Approximate values from a learned model for materials that may not exist (not first-principles results):

Calculations on melt-quenched amorphous SiWNbBOxNy (Si:W:Nb:B = 52:18:15:15, O:N = 84:16) with ML-r2SCAN with HSE06's shift (remark: a learned potential made the glass; this method failed a lab check) yield an estimated Tauc band gap of 3.83 eV.
Calculations on amorphous La69Ta31 oxide with ML-r2SCAN with HSE06's shift (remark: a learned potential made the glass; this method failed a lab check) yield an estimated Tauc band gap of 5.13 eV.
With ML-r2SCAN with HSE06's shift, we obtain for melt-quenched amorphous Mg0.56Hf0.44O1.44 (remark: a learned potential made the glass; this method failed a lab check) an estimated Tauc band gap of 5.49 eV.
With ML-r2SCAN with HSE06's shift, we obtain for melt-quenched amorphous Al0.52Sc0.21Ti0.18Zr0.09O1.635 (remark: a learned potential made the glass; this method failed a lab check) an estimated Tauc band gap of 4.48 eV.